According to ML-DFT (r2SCAN), BaAuTi (space group Immm) has a formation energy per atom of -0.35 eV per atom.
At the ML-DFT (r2SCAN) level, Sr$_2$YSnPd$_4$Au$_4$ (space group P$\bar{1}$) shows a formation energy per atom of -0.70 eV per atom.
According to ML-DFT (r2SCAN), YGe$_3$N$_5$ (space group P2$_1$2$_1$2$_1$) has a formation energy per atom of -0.53 eV per atom.
According to ML-DFT (r2SCAN), U2Ni24B3P10 (space group Cc) has a formation energy per atom of -0.53 eV per atom.